Approximate values from a learned model for possibly hypothetical materials (not calculations):

With ML-HSE06 with spin–orbit coupling, we obtain for the Al$_{0.6875}$Ga$_{0.3125}$As$_{0.875}$P$_{0.125}$/InGaP (37.5% In) heterojunction, coherently strained to (001)-oriented GaAs an estimated first layer's gap of 1.95 eV.